MgGa₆Sn₂ in #12, tin vacancy diffusion, path: the easiest; ML-r2SCAN on a learned potential's paths; migration barrier E_m 0.48 eV
amorphous SiO2/HfO2 with an oxide layer of 75% Pb and 25% Pm; ML-r2SCAN (remark: a learned potential made the glass; this method failed a lab check; the HfO2 is largely crystalline); gate threshold voltage shift -0.829 V
SmAlO₃ in #43; ML-r2SCAN; K_0 180 GPa
Sr₂ScGaS₅ in #36, lithium at the strontium position, at the defect's most favorable μ limit; ML-r2SCAN with HSE06 band edges (remark: further charges may be stable); defect formation energy E^f for a mid-gap Fermi level 0.48 eV
Ti8PdZn3 in P4/mmm; ML-r2SCAN; predicted electronic band gap 0.00 eV
LaGa₂ (101̄2) grown on PtIn₂ (110); ML-r2SCAN+rVV10 (remark: this method failed a lab check); ideal work of separation (W_sep) 2.04 J m⁻²
Re₃B in #63, (001) face; ML-r2SCAN; workfunction 4.85 eV
Ti (101̄1) grown on CaZn₂P₂ (0001); ML-r2SCAN+rVV10 (remark: this method failed a lab check); ideal work of separation (W_sep) 2.72 J m⁻²